Machine-learning estimates, not calculations

silicon, interstitial Co next to interstitial N by ML-predicted HSE06 → energy released by the reaction Co_i(+1) + N_i(0) → Co_i–N_i(+1) 0.89 eV
polar orthorhombic HfO2 [Pca21], Cd_Hf-Lu_Hf complex by estimated HSE06 → defect-pair binding energy for Cd_Hf(-2) + Lu_Hf(-1) → Cd_Hf–Lu_Hf(-3) -0.26 eV
4H-SiC, B_C-Zn_C pair by surrogate HSE06 → fixed-charge binding energy (q = -2) 0.02 eV